Estimated by a model fitted to DFT

Compound, Space group, Case, Functional, Remark, Result
alpha-quartz SiO2, P3221, complex of a vacant oxygen site and a H_i interstitial, estimated HSE06, -, binding energy of the neutral pair 1.08 eV
germanium, -, Bi on Ge's site next to a vacancy of Ge, ML-estimated HSE06, shallow levels aren't counted, transition level for 0/-1 relative to the VBM 0.18 eV
rock-salt MgO, -, S_O-Ti_Mg pair, estimated HSE06, shallow levels aren't counted, location of ε(+1/0) above the valence band edge 4.86 eV
bixbyite In2O3, -, 0 state of Zn on interstitial sites, estimated HSE06, -, energy barrier for diffusion (excluding formation) 0.64 eV
monoclinic HfO2, -, substitutional Be on the Hf site and the C interstitial side by side, surrogate HSE06, shallow levels aren't counted, transition level below conduction band (-2/-4) 1.15 eV
θ-Al2O3, -, substitutional Ga on the Al sublattice next to Nb on the Al site, ML-predicted HSE06, -, binding energy for all-neutral constituents 0.07 eV
fluorite-type NiSi2, -, Ca_Ni + V_Ni complex, surrogate r2SCAN, -, long-range migration barrier 3.19 eV
tetragonal tin(II) oxide, -, "vanadium diffusing interstitially, doubly positive", ML-r2SCAN meta-GGA, -, migration barrier 1.01 eV